Neural-network predictions for possibly hypothetical materials.

At the ML-DFT (r2SCAN) level, AsBePSi in Pmm2 shows a shear modulus of 72 GPa.
According to ML-r2SCAN+rVV10, amorphous Fe64Bi36 oxide (remark: a learned potential made the glass) has a density of 7.0 g/cm³.
According to ML-hybrid DFT (HSE06), GaLuO₃ in Pnma has an electronic permittivity of 4.0.
According to ML-hybrid DFT (HSE06), a silicon antisite on the silver site (Si_Ag) in Ag₂S₄SiSr in P3₁21 (remark: further charges may be stable) has a transition level above valence band (0/-1) of 2.1 eV.
According to ML-r2SCAN with HSE06 band edges, the Cr₃Si–GaN(0001) interface (remark: this method failed a lab check) has an electron barrier of 0.7 eV.
According to ML-r2SCAN+rVV10, a-As₃₉Ge₂₁Se₄₀ (remark: a learned potential made the glass) has a formation energy of 0.0 eV/atom.
According to ML-DFT (r2SCAN), CCl₂In₂N₂ in P3̄m1 (at T = 300 K) has an isotopically pure lattice thermal conductivity of 3 W/(m K).
According to ML-hybrid DFT (HSE06), the C₂H₅KN₃O₃PS₂(010) surface in P1̄ (from the bulk band edges) has an ionization potential of 6.3 eV.
According to ML-r2SCAN+rVV10, amorphous Sb20Se41S39 (remark: a learned potential made the glass) has a density of 4.0 g/cm³.
According to ML-r2SCAN+rVV10, AuNpS₂ in P1 has an electron effective mass of 2.0 m_e.
According to ML-DFT (r2SCAN), Cr₄Hf₅Si₉Ti₅ in P4/m has a plasma frequency of 1.7 eV.
According to ML-HSE06 with spin–orbit coupling, In₀.₁₂₅Ga₀.₈₇₅As₀.₂₅Sb₀.₇₅/AlAs₁₋ₓSbₓ (x = 0.625) grown on AlSb(001) (remark: this method failed a lab check) has a hole barrier from the first layer into the second of 0.5 eV.
According to ML-r2SCAN+rVV10 with HSE06 band edges, the TiN(100)–WS₂ monolayer interface (remark: this method failed a lab check) has an electron barrier of 0.1 eV.
According to ML-DFT (r2SCAN), the (001) surface of MnPd6Sb in P4/mmm has a work function of 4.5 eV.
According to ML-DFT (r2SCAN), TaNb3Mn8 in P3m1 has a bulk modulus of 110 GPa.
At the ML-DFT (r2SCAN) level, a-Si₀.₆La₀.₃₂Ta₀.₀₈OxNy (N/(N+O) = 0.18) (remark: a learned potential made the glass) shows a formation energy of -2.8 eV/atom.